Output of a DFT surrogate for real and hypothetical materials (not first-principles results)

C2/c Cu6Sn5(110) on Fm-3m NaCl(100), fit 2
functional: ML-r2SCAN+rVV10 with HSE06 band edges
remark: this method failed a lab check
hole barrier: 4.04 eV

tetragonal BaTi2P2O6 (space group P4/mmm, no. 123)
functional: ML-r2SCAN+U
interband ε2 (3 eV): 1.88

Na2PdSe2 (space group Cmc21)
functional: ML-r2SCAN+rVV10 and r2SCAN
hole polaron mass: 1.80 m_e

monoclinic Rh6PdSc (space group C2/m, no. 12)
functional: ML-r²SCAN
interband ε2 (0.5 eV): 185